Estimated by a model fitted to DFT

formula	theory	remark	work of separation W_sep [J/m2]
film of cubic Cu3Au(110) on NaTl-type LiGa(110)	estimated r²SCAN+rVV10	-	2.2
film of hexagonal cadmium(0001) on monoclinic zinc metavanadate (001)	estimated r²SCAN+rVV10	this method failed a lab check: work of separation	0.4
film of monoclinic Ga4GeO8(001) on cubic gallium antimonide (110)	estimated r²SCAN+rVV10	-	1
film of cubic iridium(111) on hexagonal strontium(0001)	estimated r²SCAN+rVV10	-	3
film of α-W(100) on trigonal CaCd2As2(0001)	estimated r²SCAN+rVV10	this method failed a lab check: work of separation	2.3
film of rhombohedral Pd20Te7(11-20) on monoclinic alumina(100)	estimated r²SCAN+rVV10	this method failed a lab check: work of separation	0.6
film of monoclinic Zn3Mo2O9(001) on hexagonal magnesium telluride (11-20)	estimated r²SCAN+rVV10	-	1.2
film of monoclinic Ni3Sn4(001) on cubic copper(I) iodide (100)	estimated r²SCAN+rVV10	this method failed a lab check: work of separation	0.8
P4/n SrBr2(100) on P63/mmc YCuO2(10-10)	estimated r²SCAN+rVV10	-	1.1
film of hexagonal zirconium(10-11) on hexagonal YCu5(10-10)	estimated r²SCAN+rVV10	-	3.3
I4/mcm TiSb2(101) on P63/mmc Ta2AlC(0001)	estimated r²SCAN+rVV10	-	3.5
Cmcm InVO4(011) on P63/mmc WS2(0001)	estimated r²SCAN+rVV10	-	0.3
film of trigonal tantalum hemicarbide (10-10) on tetragonal zirconium monosulfide (001)	estimated r²SCAN+rVV10	-	2.8
film of tetragonal Zr3Te(100) on orthorhombic scandium digermanide (010)	estimated r²SCAN+rVV10	-	2.9
I4/mmm VNi3(112) on Fm-3m Na2Se(111)	estimated r²SCAN+rVV10	this method failed a lab check: work of separation	0.9
film of β-W(110) on δ-Ni2Si(100)	estimated r²SCAN+rVV10	-	5
P63/mmc CrSb(0001) on P63/mmc WS2(0001)	estimated r²SCAN+rVV10	this method failed a lab check: work of separation	1.1
film of tetragonal iron palladium (001) on ferroelectric orthorhombic hafnium oxide (100)	estimated r²SCAN+rVV10	this method failed a lab check: work of separation	2.1
La(111) on PtSi(011) (MnP structure)	estimated r²SCAN+rVV10	this method has passed no lab check, and failed one on pairs that react	3.2
film of antiperovskite Ti3AlC(111) on rhombohedral HgIn(01-12)	estimated r²SCAN+rVV10	-	2.4
film of hexagonal LiPd(0001) on D022 NbGa3(001)	estimated r²SCAN+rVV10	-	3
film of β′-TaRu(101) on cubic PdCu3(100)	estimated r²SCAN+rVV10	-	4.1
film of cubic SrHg(110) on tetragonal magnesium fluoride (100)	estimated r²SCAN+rVV10	this method failed a lab check: work of separation	0.5
Im-3m Li(111) on Cmcm TiSi2(010)	estimated r²SCAN+rVV10	-	2.3
iridium(001) on top of cobalt disilicide (111)	estimated r²SCAN+rVV10	this method has passed no lab check, and failed one on pairs that react	4.9
film of fcc copper(110) on hexagonal Nb3Se4(11-20)	estimated r²SCAN+rVV10	-	1.3
film of rhombohedral arsenic(0001) on fluorite-type PtIn2(111)	estimated r²SCAN+rVV10	-	0.8
film of trigonal GST(0001) on cubic zinc sulfide (111)A	estimated r²SCAN+rVV10	-	0.3
Ag(001) on BaO-ended BaZrO3(001) (cubic perovskite structure)	estimated r²SCAN+rVV10	this method failed a lab check: a work of adhesion's change between two substrates	0.6
film of cubic gallium arsenide (110) on orthorhombic lanthanum scandate (001)	estimated r²SCAN+rVV10	-	1.4
film of cubic TiIr3(100) on hexagonal nickel antimonide (10-11)	estimated r²SCAN+rVV10	-	3.8
film of tetragonal TiAlN2(110) [rock salt (100)] on rhombohedral PdCoO2(0001)	estimated r²SCAN+rVV10	-	4.2